Ag₂AlLaO₄ (I4̄, No. 82), Ag vacancy
functional: an ML model of the study of a defect (r²SCAN, against HSE06's band edges, with one trapped carrier's self-interaction removed)
remark: further charges may be stable
defect formation energy at mid-gap under the most favorable growth conditions: 0.40 eV

β-(InₓGa₁₋ₓ)₂O₃ (x = 0.25)/β-Al₁.₅In₀.₂₅Ga₀.₂₅O₃ heterojunction, (010) orientation, at the in-plane lattice constant of β-AlGaO₃
functional: an ML model of a dielectric-dependent hybrid with spin–orbit coupling
remark: this method failed a lab check
ΔE_c (β-Al₁.₅In₀.₂₅Ga₀.₂₅O₃ relative to β-In₀.₅Ga₁.₅O₃): 1.57 eV

HoNiGe2 (Fm-3m)
functional: ML-DFT-r2SCAN
bulk modulus B_0: 114 GPa

Pd (palladium), Bi as a dilute alloying solute
functional: ML-DFT-r2SCAN
enthalpy of dissolution of the solute from its elemental form: -0.96 eV